Estimates, from a fitted model

Columns: ML-estimated atomic volume [Å³]; ML-estimated formation enthalpy [eV per atom]
Cs₃Hf = 77.1, 0.17
Fe₂CuSe₄ = 18.63, -0.37
Na₂TiCoP₃O₁₂ = 12.21, -2.53
K2SSeO6 = 16.12, -1.70
InOI = 24.8, -1.29
GdAl₂Ir₅ = 15.54, -0.72
Ce₅Cu₃I = 27.2, -0.43
Li3Ga5H2O9.4S0.6 = 11.48, -2.10
monoclinic GePb₂O₄ [P2₁/c, monoclinic] = 16.98, -1.51
ZnAg2SbN4 = 14.10, 0.36
AlCeAs = 23.6, -1.09
CsCd4O3N2H4Br = 16.05, -0.85
AgScBP₂HO₉ = 11.40, -2.46
Fe₃Sn₂H₁₂Cu₇N₄ = 9.73, -0.05
SrCuBiOCr2 = 18.23, -0.88
Ho₂Hf₂S₇ = 21.3, -2.04